Estimates, from a fitted model

For each compound: ML-estimated volume per atom [Å³]; ML-estimated Debye temperature [K]; ML-estimated thermal conductivity λ [W/m·K]; ML-estimated linear thermal expansion coefficient [ppm/°C]; ML-estimated volume modulus [GPa]
CuLi2N 11.23, 500, 6.3, 19.3, 65
YbLi3B2O6 (P2_1/c, monoclinic) 10.04, 520, 4.88, 11.1, 86
Se0.02Na0.98 (Im-3m, cubic) 39.0, 160, 112, 63.4, 6.9
HoNa3Ge3H2O10 12.98, 370, 1.78, 12.6, 58
P63/mmc Te7Zr3 29.6, 190, 5.4, 12.9, 30.2
barium erbium niobate 14.89, 440, 2.96, 7.7, 149
NiLi6KO6 (R-3m, rhombohedral) 9.64, 590, 2.68, 19.8, 77
VSrS3 20.4, 290, 0.69, 17.3, 56
Os2C 11.35, 470, 35.5, 5.4, 406
As3Sn2AgO12 13.96, 390, 4.20, 4.9, 99
PdCs2N2Cl2O4 22.3, 150, 1.05, 34.2, 14.2
H8C9BrN2OF3 11.08, 220, 1.72, 30.5, 10.5
Y2Te4MoO14 14.24, 310, 1.28, 12.8, 58
HMn2O5P 11.15, 450, 2.60, 10.1, 85
C2/m MgN2F8 13.52, 260, 1.72, 32.7, 13.8
Na0.25K0.75H6TeO6F 10.55, 320, 1.10, 26.3, 28.2
Mo3K2P4O17 13.84, 420, 4.80, 12.5, 58
CeAs2ClO9 15.60, 280, 2.64, 14.2, 34.6
Ba2.95Sr0.05AlHO4 16.98, 310, 1.45, 12.4, 74
Sn3GaLi2 22.4, 240, 20.5, 20.4, 40.6
Co4CdYb 14.71, 280, 18.8, 13.7, 124
CuCoNa2F7 12.36, 350, 1.96, 19.9, 46.7
BaEu2FeH8 12.88, 300, 2.59, 16.1, 40.1
calcium dioxide 12.15, 560, 5.5, 16.7, 109